Surrogate-model predictions

P4/nmm LaSF(101) on F-43m ZnSe(100) / surrogate r2SCAN+rVV10 / work of interfacial separation: 0.81 J/m^2
tetragonal ZrH2(101) with a tetragonal Sn(101) overlayer / surrogate r2SCAN+rVV10 / work of interfacial separation: 1.69 J/m^2
hexagonal AgCoO2(0001) with a spinel Mg2GeO4(111) overlayer / surrogate r2SCAN+rVV10 / work of interfacial separation: 1.91 J/m^2
trigonal BeF2(10-10) with a rhombohedral SrCN2(11-20) overlayer / surrogate r2SCAN+rVV10 / work of interfacial separation: 0.91 J/m^2
fcc Rh(110) with a cubic HfRu(110) overlayer / surrogate r2SCAN+rVV10 / work of interfacial separation: 5.18 J/m^2
cubic BeS(110) with an orthorhombic Sr3GeO(100) overlayer / surrogate r2SCAN+rVV10 / work of interfacial separation: 0.67 J/m^2
Pnma PdSi(111) on Pmn21 WTe2(001) / surrogate r2SCAN+rVV10 / work of interfacial separation: 0.98 J/m^2
hexagonal AlN(10-10) with a cubic BaTe(100) overlayer / surrogate r2SCAN+rVV10 / work of interfacial separation: 1.39 J/m^2
CsCl-type NdCd(100) with an orthorhombic HfSi(110) overlayer / surrogate r2SCAN+rVV10 / work of interfacial separation: 2.58 J/m^2
TaN(10-11) [P-62m] with a cubic Sr3SnO(110) overlayer / surrogate r2SCAN+rVV10 / work of interfacial separation: 1.18 J/m^2
cubic TiNiSn(110) with a hexagonal Si3N4(11-20) overlayer / surrogate r2SCAN+rVV10 / work of interfacial separation: 2.52 J/m^2
tetragonal Sn(110) with an orthorhombic ScGe2(021) overlayer / surrogate r2SCAN+rVV10 / work of interfacial separation: 1.41 J/m^2
pyrite-type PdAs2(110) with a NaCl-type TbTe(100) overlayer / surrogate r2SCAN+rVV10 / work of interfacial separation: 1.35 J/m^2
Re(0001)/ZrSi(111) (FeB structure) stack / surrogate r2SCAN+rVV10 (remark: this method has passed no lab check, and failed one on pairs that react) / work of separation (WoS): 3.82 J/m^2
orthorhombic MoP2(010) with a cubic V3Sn(100) overlayer / surrogate r2SCAN+rVV10 / work of interfacial separation: 3.04 J/m^2
rhombohedral Ni3S2(10-11) with a cubic HfW2(100) overlayer / surrogate r2SCAN+rVV10 / work of interfacial separation: 3.78 J/m^2
monoclinic Nb6C5(021) with a hexagonal Hf(0001) overlayer / surrogate r2SCAN+rVV10 / work of interfacial separation: 4.73 J/m^2
monoclinic Al2O3(100) with a cubic ScAl3(100) overlayer / surrogate r2SCAN+rVV10 (remark: this method failed a lab check: work of separation) / work of interfacial separation: 0.71 J/m^2
rhombohedral Sb2TeSe2(0001) with a SiO2(110) [I-42d] overlayer / surrogate r2SCAN+rVV10 / work of interfacial separation: 0.48 J/m^2
hexagonal AlN(11-20) with a cubic ZrMo2(110) overlayer / surrogate r2SCAN+rVV10 (remark: this method failed a lab check: work of separation) / work of interfacial separation: 2.67 J/m^2
Re(0001)/Nb-terminated Nb2AlC(0001) (211 MAX structure) stack / surrogate r2SCAN+rVV10 (remark: this method has passed no lab check, and failed one on pairs that react) / work of separation (WoS): 5.5 J/m^2
tetragonal FeF2(101) with a tetragonal Nb5Te4(110) overlayer / surrogate r2SCAN+rVV10 (remark: this method failed a lab check: work of separation) / work of interfacial separation: 1 J/m^2
R-3m Sb(0001) on Fm-3m VH2(111) / surrogate r2SCAN+rVV10 / work of interfacial separation: 0.69 J/m^2
fcc Cu(111) with a rhombohedral HgIn(11-20) overlayer / surrogate r2SCAN+rVV10 / work of interfacial separation: 1.9 J/m^2